formula; symmetry; system; method; remark; result
Ba4Zn4Ge19; R3; Al_Ge; an ML model of the study of a defect (r2SCAN, against HSE06's band edges); further charges may be stable; mid-gap defect formation energy in the most favourable chemical-potential limit 0.17 eV
Bi2GeTe4; Pnma; -; ML-r2SCAN+rVV10; -; electron band mass 0.245 m_e
SrGe0.25Sn0.75O3/PbSnO3 heterojunction, strained to LaScO3 (001); -; -; an ML model of a dielectric-dependent hybrid with spin–orbit coupling; this method failed a lab check; hole barrier from the first layer into the second layer -0.95 eV
amorphous Ta64Nb20Al9Mg7 oxide; -; -; ML-r2SCAN with HSE06's shift; "a learned potential made the glass; this method failed a lab check"; predicted Tauc-plot optical bandgap 4.48 eV